Neural-network predictions for known or invented materials (not calculations):

formula & space group & theory & hole eff. mass (ab plane) [m_0] \\
\hline
MgMn2Cd4CuS8 & I-42m & ML-r2SCAN & 2.29 \\
trigonal MgAs$_2$O$_6$ & P$\bar{3}$1m, trigonal & ML-r2SCAN+U & 6.8 \\
trigonal C$_2$H$_5$RuSnNS & P31c, trigonal & ML-r2SCAN+rVV10 & 3.3 \\
rhombohedral NaErF$_6$ & R$\bar{3}$, rhombohedral & ML-r2SCAN+U & 17.6 \\
rhombohedral Zn$_3$WO$_6$ & R3, rhombohedral & ML-r2SCAN+U & 1.78 \\
Cd4MgF10 & R-3m & ML-r2SCAN & 3.9 \\
ThZnTeO6 & P-31c & ML-r2SCAN & 4.6 \\
tetragonal NaBa$_2$BiO$_6$ & I4/m, tetragonal & ML-r2SCAN & 4.5 \\
trigonal CsNaOsBr$_6$ & P312, trigonal & ML-r2SCAN+rVV10 & 10.2 \\
tetragonal Rb$_3$Ge$_2$Br$_7$ & I4/mmm, tetragonal & ML-r2SCAN+rVV10 & 0.097 \\
rhombohedral Tl$_6$TeO$_6$ & R$\bar{3}$, rhombohedral & ML-r2SCAN & 2.09 \\
tetragonal Ca$_2$MnF$_6$ & P4$_2$/mnm, tetragonal & ML-r2SCAN+U & 9.3 \\
hexagonal La$_3$BeAsS$_7$ & P6$_3$, hexagonal & ML-r2SCAN & 1.63 \\
trigonal ZnZrWO$_6$ & P$\bar{3}$1c, trigonal & ML-r2SCAN & 3.7 \\
trigonal KVSeO$_6$ & P$\bar{3}$1c, trigonal & ML-r2SCAN & 5.0 \\
hexagonal Ba$_7$Ca$_8$MgGe$_8$ & P6$_3$22, hexagonal & ML-r2SCAN & 1.68 \\